Estimated by a model fitted to DFT

## Pm-3m Ba3SnO(110) on Pm-3m ZrRu(110)
surrogate r²SCAN+rVV10 results
work of separation per unit area: 1.93 J m-2

## Fm-3m YSb(100)/F-43m InP(100) interface
surrogate r²SCAN+rVV10 results
remark: this method failed a lab check: work of separation
work of separation per unit area: 1.23 J m-2

## I4/mmm SrGa4(112) on Pm-3m LaMg(100)
surrogate r²SCAN+rVV10 results
work of separation per unit area: 1.81 J m-2

## Fm-3m SnTe(100)/P63mc BeO(11-20) interface
surrogate r²SCAN+rVV10 results
work of separation per unit area: 0.31 J m-2

## Pm-3m LaCd(100)/Pm-3n Nb3Au(100) interface
surrogate r²SCAN+rVV10 results
work of separation per unit area: 2.69 J m-2

## I4/mcm Co2B(211)/I4/mmm In(001) interface
surrogate r²SCAN+rVV10 results
work of separation per unit area: 2.33 J m-2

## Cmcm CrB(010)/Fm-3m HoS(100) interface
surrogate r²SCAN+rVV10 results
work of separation per unit area: 2.51 J m-2

## P42/mnm RuO2(110) on Fm-3m LaSe(100)
surrogate r²SCAN+rVV10 results
work of separation per unit area: 3.45 J m-2

## P-31m Ta2N(10-10) on Cmc21 WP2(010)
surrogate r²SCAN+rVV10 results
work of separation per unit area: 3.04 J m-2

## P6/mmm YCo5(0001)/F-43m GaSb(111)B interface
surrogate r²SCAN+rVV10 results
remark: this method failed a lab check: work of separation
work of separation per unit area: 2.69 J m-2

## I4/m Ba2CaWO6(001) on R-3m B(10-11)
surrogate r²SCAN+rVV10 results
work of separation per unit area: 2.4 J m-2

## Fm-3m DyH2(111)/P63/mmc Hf(0001) interface
surrogate r²SCAN+rVV10 results
work of separation per unit area: 2.31 J m-2

## Pmmn Cu3Sn(001)/Pnma Ni2Ge(101) interface
surrogate r²SCAN+rVV10 results
work of separation per unit area: 2.58 J m-2

## Fm-3m CdF2(111)/R-3 CrBr3(0001) interface
surrogate r²SCAN+rVV10 results
work of separation per unit area: 0.31 J m-2

## I4/mmm TaNi2(001) on P6/mmm YCo5(10-10)
surrogate r²SCAN+rVV10 results
work of separation per unit area: 4.71 J m-2

## P63/mcm Ti5Si3(10-11)/P6/mmm ZrB2(11-20) interface
surrogate r²SCAN+rVV10 results
work of separation per unit area: 3.99 J m-2